Neural-network predictions for materials that may not exist (not calculations)

According to ML-r2SCAN, magnesium metaphosphate (102) (space group Pbcn, #60) has a predicted Eg(surface) of 4.74 eV.

At the ML-r2SCAN level, Al3BiCo4La2 (space group P-4m2, #115) shows an imaginary part of the dielectric constant due to interband transitions at 1.25 eV of 29.6.

According to ML-r2SCAN, Fe3La4Li16 (space group P4/mmm, #123) has a cohesive energy per atom of 2.40 eV per atom.

At the ML-r2SCAN level, Al2Hf9N24TiZr9 (space group F-43m, #216) shows a cohesive energy with SOC of 6.99 eV per atom.

According to ML-r2SCAN, Bi2CeO5 (space group Pnma, #62) has a polaron binding energy Ep (holes) of 129 meV.

At the ML-r2SCAN level, Zn3GaInSe6 (space group R3) shows a single-crystal elastic constant C44 of 22.8 GPa.

According to ML-r2SCAN, Mn3Sb5 (space group P-4n2, #118) has a Fermi-level density of states of 0.427 per eV per atom.

According to ML-r2SCAN+U, CrF6Sb (space group P-1, #2) has a max. atomic moment of 2.72 μ_B.

At the ML-r2SCAN level, CoEuU (space group P-62m, #189) shows a spectral width of the indefinite-permittivity range of 0.000 eV.

At the ML-r2SCAN level, AlHf2Zn6Zr5 (space group I4/mmm, #139) (remark: probably metallic, and in good metals electrons carry most of the heat) shows a minimum lattice thermal conductivity of 0.775 W/(m·K).

According to ML-r2SCAN, Ir4Ti5Zr (space group P4/mmm, #123) has a density of states at the Fermi level with spin-orbit coupling of 0.87 per eV per atom.

At the ML-r2SCAN+rVV10 level, Br4InK3 (space group I4/mmm, #139) shows a predicted minimum direct band gap with spin-orbit coupling of 2.50 eV.